Output of a DFT surrogate for real and hypothetical materials (not first-principles results):

WMoTeSeS2 (#156) by ML-r2SCAN+rVV10 → intraband plasma frequency 0.46 eV
KBiTe4 (#125) by ML-r2SCAN+rVV10 → hole effective mass mh* 0.52 m_e
amorphous Ge31Sb23Si46 by ML-r2SCAN with HSE06's shift (remark: a learned potential made the glass; this method failed a lab check) → estimated Tauc band gap 0.65 eV
LiNbO3 (11−20) (lithium niobate type) covered by Sb (0001) by ML-r2SCAN+rVV10 with HSE06 band edges → n-type barrier height 1.10 eV
MgGeSb2 (#122), vanadium atom occupying a Ge lattice site by ML-r2SCAN+rVV10 with HSE06 band edges (remark: further charges may be stable) → transition level ε(0/-) measured from the VBM 0.35 eV
Zn(0001) on SiO2(001) (α-cristobalite structure) by ML-r2SCAN+rVV10 (remark: this method failed a lab check) → W_sep 0.98 J m-2
Zn5SeS4 (I-4m2), P on S's site, in the growth that favours it most by ML-r2SCAN with HSE06 band edges (remark: further charges may be stable) → defect formation energy with EF halfway between the VBM and CBM 0.49 eV
P63/mmc Be(10-10) on P-4m2 Si3Ge(112) [diamond structure (110)] by ML-r2SCAN+rVV10 with HSE06 band edges (remark: this method failed a lab check) → n-type barrier height 0.36 eV
Fm-3m BaSe(100) on P4/mmm K2PdCl4(001) by ML-r2SCAN+rVV10 with HSE06 band edges → VBO (BaSe relative to K2PdCl4) 1.88 eV
SrRuO3 (010)/ZrSe3 (001) interface by ML-r2SCAN+rVV10 (remark: this method failed a lab check) → W_sep 0.88 J m-2
Bi2S3 (#15), (111) face by ML-r2SCAN+rVV10 → γ_surf 0.35 J m-2
Ba2ZnN2 (I4/mmm), Er on Ba's site by ML-HSE (remark: further charges may be stable; 4f levels left out) → transition level ε(+/0) measured from the VBM 1.29 eV